ML-r2SCAN+rVV10 with HSE06 band edges gives V on Bi's site in BiOCl in P4/nmm (remark: further charges may be stable) a transition level ε(+/0) measured from the VBM of 1.66 eV. ML-r2SCAN+U gives Nd5B2C3O15 in R-3c an enthalpy of formation of -2.92 eV per atom. ML-r²SCAN gives Y3In4Al2 in C2/m an enthalpy of formation of -0.52 eV per atom. ML-RPBE predicts that Hf2ZrSc3Zn4Pt6(100) surface in Amm2 has an O adsorption energy (RPBE) of -2.01 eV. ML-r²SCAN gives largely disordered Mn on amorphous SiO2 (remark: a learned potential made the glass) an unrelaxed W_ad of 1.77 J/m². ML-r2SCAN+rVV10 with HSE06 band edges gives I-42d CuAlS2(110) on Fm-3m CaS(100) a VBO (film relative to the substrate) of 0.79 eV. ML-r²SCAN gives melt-quenched amorphous Al0.82Si0.15La0.03O0.755N0.547 (remark: a learned potential made the glass) a static k value of 9.8. ML-r2SCAN+rVV10 predicts that monolayer SnSe2 on ZrSiS has a work per unit area to rigidly separate the interface of 0.26 J/m².